Estimates for ideal, clean interfaces

P4/mmm NbRu(110) on I4/mmm VNi3(001); estimated r2SCAN+rVV10; work of separation W_sep: 5.18 J/m2
PtCoO2(0001) [R-3m] deposited on MgPdF6(0001) [R-3]; estimated r2SCAN+rVV10 (remark: this method failed a lab check: work of separation); work of separation W_sep: 4.17 J/m2
P6/mmm CoSn(10-10) on Fm-3m KCl(100); estimated r2SCAN+rVV10 (remark: this method failed a lab check: work of separation); work of separation W_sep: 0.37 J/m2
Pm-3m Ca3SnO(110) on P4/nmm LaCuOSe(102); estimated r2SCAN+rVV10; work of separation W_sep: 1.13 J/m2
Fd-3m Si(110) on P-3m1 SrMg2As2(0001); estimated r2SCAN+rVV10; work of separation W_sep: 1.07 J/m2
BaZnF4(010) [Cmc2_1] deposited on AgInSe2(110) [I-42d]; estimated r2SCAN+rVV10; work of separation W_sep: 0.53 J/m2
Fd-3m ZnGa2O4(100) on Fm-3m Rb2Te(110); estimated r2SCAN+rVV10; work of separation W_sep: 0.94 J/m2
Cu3Au(111) [Pm-3m] deposited on MoS2(0001) [P6_3/mmc]; estimated r2SCAN+rVV10 (remark: this method failed a lab check: work of separation); work of separation W_sep: 0.93 J/m2